ML-r²SCAN shifted to the HSE06 gap with spin–orbit coupling predicts that AcBe₂AsN₄ (space group No. 166) has a refractive index at 589 nm (along c) of 2.4.
ML-DFT-r2SCAN gives TaMoZn₂ (space group No. 123) a mean interband ε2 from 800 to 2500 nm of 28.
ML-DFT-r2SCAN predicts that La3CuAl3Sn2 (space group P-62m) has a universal anisotropy index of 1.8.
ML-DFT-r2SCAN predicts that CaTl2(TeO3)4 (space group P-1) has an elastic constant (C12) of 27 GPa.